ML-r2SCAN+rVV10 predicts that melt-quenched amorphous SiMgON (32.2 at.% Si, 12.5 at.% Mg, 11.6 at.% O and 43.6 at.% N) (remark: a learned potential made the glass) has an E-modulus of 196 GPa.

ML-HSE06 predicts that WMo$_{2}$Te$_{2}$Sb$_{4}$ (No. 156) has an ion-clamped dielectric constant of 18.3.

ML-HSE06 predicts that an antimony atom occupying a selenium lattice site in Zn$_{4}$TeSe$_{3}$ (No. 215) (remark: further charges may be stable) has a charge-state transition level (0/-1) referenced to the VBM of 0.65 eV.

ML-r2SCAN+rVV10 with HSE06 band edges predicts that Pm-3m RuAl(110) on Cccm SrGa2Te4(010) (remark: this method failed a lab check) has an E$_{c}$ − E$_{F}$ at the interface of -0.16 eV.

ML-r²SCAN gives Al$_{5}$Mo$_{4}$Cr (No. 123) a Drude plasma frequency of 4.19 eV.

ML-HSE06 + spin-orbit coupling gives the In$_{0.375}$Al$_{0.1875}$Ga$_{0.4375}$Sb/Hg$_{0.0625}$Mg$_{0.9375}$S$_{0.6875}$Te$_{0.3125}$ heterojunction (substrate: InP(001)) (remark: this method failed a lab check) an electron barrier from In$_{0.375}$Al$_{0.1875}$Ga$_{0.4375}$Sb into Hg$_{0.0625}$Mg$_{0.9375}$S$_{0.6875}$Te$_{0.3125}$ of 0.07 eV.

ML-r2SCAN+D3 gives melt-quenched amorphous S-Te-Ge-Si (7 at.% Te, 4 at.% Ge and 4 at.% Si, balance S) (remark: a learned potential made the glass) a formation energy per atom of -0.05 eV/atom.

ML-r²SCAN gives Ca$_{2}$YZn (No. 44) a Drude plasma frequency of 2.84 eV.

ML-r²SCAN gives HgO (No. 160) a total (electronic + ionic) dielectric constant of 10.8.

ML-r2SCAN+rVV10 with HSE06 band edges predicts that I-42m Cu2CdGeTe4(110) on R-3m KPrTe2(0001) (remark: 4f levels left out) has a hole barrier from Cu$_{2}$CdGeTe$_{4}$ into KPrTe$_{2}$ of -0.42 eV.

ML-r²SCAN predicts that PdH on H-terminated diamond(110) has an interface energy of -0.04 J/m2.

ML-r2SCAN with HSE06 band edges gives Ta2Co on c-BN(001) (remark: this method failed a lab check) an E$_{c}$ − E$_{F}$ at the interface of 3.19 eV.